This document contains no calculations or measurements, only machine-learned estimates of what each named method would give. Some random noise has been added.

Result for La2O3 (P-3m1) containing the Ni_La substitutional defect and substitutional H on the O site as nearest neighbours, estimated HSE06 level, pairing energy (isolated neutral defects minus neutral pair, positive if bound): 0.78 eV.
With the estimated HSE06 functional, the neutral-pair binding energy for the first-neighbour pair formed by Cl on the P sublattice and the vanadium interstitial in zinc-blende GaP works out to 0.75 eV.
The short answer is that the estimated HSE06 neutral-pair binding energy for a pair of adjacent defects in SiGe, ordered as zinc blende (the real alloy is random) comprising C at an interstitial site and the Hf_Ge substitutional defect is about 2.6 eV.
The bulk-to-interface transfer energy (dopant energy at the best interface site minus that in the semiconductor) that estimated r2SCAN assigns to S at an interstitial site at the Ge(001) face beneath a layer of amorphous PrYO3 (remark: an idealized interface; a learned potential made the glass) is -3.1 eV.
The pair stabilization energy (energy saved by combining two neutral defects into a neutral complex) that estimated HSE06 assigns to the Si-on-Se substitution and a single Nb atom replacing Mo in adjacent positions in the monolayer MoSe2 lattice is 0.2 eV.
Using estimated HSE06, we find that the binding energy (separated minus paired, all defects neutral) for rhombohedral LaAlO3 containing Ag at a site normally held by Al and substitutional S on the O site as nearest neighbours is 0.5 eV.
In the estimated HSE06 description of SiGe, ordered as zinc blende (the real alloy is random) containing the Sc interstitial and In on the Si sublattice as nearest neighbours, the pair binding strength (energy by which the neutral pair lies below its separate neutral constituents) is 1.7 eV.
[estimated HSE06] The sequential binding energy (energy with which the preformed neutral cluster holds one further neutral interstitial) for an interstitial N atom added to a vacancy whose nearest neighbours include four As in germanium is 0.4 eV.
If estimated r2SCAN is used for a layer of TiN(001) on a substrate of NiGe(210) (MnP structure) with N at 14.0 atoms per nm² sandwiched between them (remark: not checked against measurements), the resulting work of separation after relaxation is about 0.4 J/m².
In the case of W(110) on V-ended A15-type V3Si(001) with S impurities at 3.4e14 cm⁻² where the two meet (remark: this method has passed no lab check, and failed one on pairs that react), the work of separation from estimated r2SCAN+rVV10 is 3.0 J/m2.
Estimated r2SCAN puts the best-site segregation energy (interface minus semiconductor interior) for B at a site normally held by Ge at the Ge(110) face beneath a layer of In (remark: an idealized interface) at 0.06 eV.
The estimated r2SCAN relaxed work of separation (cost per unit area of detaching the film, with the impurity on the more favourable face) for the Rh(111)/antifluorite-type Li2O(111) boundary decorated with 8.6e14 N atoms per square centimetre (remark: not checked against measurements) is 0.5 J/m2.
The solute segregation energy (energy with the dopant at its preferred interface site less that with it in the semiconductor) for Li at an interstitial site at the junction of FeB4 and Si(110) (remark: an idealized interface), according to estimated r2SCAN, is -0.8 eV.
Note that the estimated HSE06 neutral-pair binding energy for Sn at a site normally held by Si paired with the F_C substitutional defect at nearest-neighbour distance in 3C-SiC is 1.8 eV.
